Neural-network predictions for possibly hypothetical materials:

According to ML-r2SCAN meta-GGA, RbCs₂PO₄ (space group Imm2) (temperature: 300) has a κ_L (avg., isotopically pure, 300 K, r2SCAN-BTE) of 0.65 W m⁻¹ K⁻¹.

According to ML-r²SCAN+rVV10, CdFe₂Se₃ (space group Cmc2₁) (temperature: 300) has a κ_L (avg., isotopically pure, 300 K, r2SCAN-BTE) of 4.0 W m⁻¹ K⁻¹.

According to ML-r²SCAN+rVV10, Y₂SrTe₄ (space group C222₁) (at 300 kelvin) has a monoisotopic lattice thermal conductivity of 1.32 W m⁻¹ K⁻¹.

According to ML-r2SCAN meta-GGA, Ba3Ta2O8 (space group C2/c) (at 300 K) has a monoisotopic lattice thermal conductivity of 2.20 W m⁻¹ K⁻¹.